Calculated results with some random noise added

approximate HSE06 predicts that an interstitial hydrogen atom neighboring a sulfur dopant on a carbon site (Hᵢ–S_C) in 4H-carborundum (remark: S_C–H_i(+3) is lower with its parts further apart) has an E_b for (S_C-Hᵢ)••• formed from S_C•• + Hᵢ• (positive means attraction) of -1.91 eV.

approximate HSE06 gives a lanthanum dopant on a zirconium site neighboring a lanthanum dopant on a zirconium site (La_Zr–La_Zr) in monoclinic zirconium oxide [P2₁/c, monoclinic] an E_b for E_F = E_v + E_g/2 (positive means attraction) of -0.02 eV.

approximate HSE06 predicts that a vacancy on the oxygen sublattice neighboring a tungsten dopant on a hafnium site (V_O–W_Hf) in monoclinic hafnium dioxide has an E_b for neutral pair from neutral constituents (positive means attraction) of 0.97 eV.

approximate HSE06 predicts that C on O's site next to interstitial Cu in alpha-Al2O3 [R-3c] (remark: the host may rearrange around C_O–Cu_i(+3); a level of C_O–Cu_i may be missing) has an E_b for (C_O-Cuᵢ)••• formed from C_O•• + Cuᵢ• (positive means attraction) of 1.33 eV.